I-42d copper indium telluride (103) covered by Fm-3m potassium bromide (100)
functional: ML-r2SCAN+rVV10
remark: this method failed a lab check
work of separation: 0.21 J/m²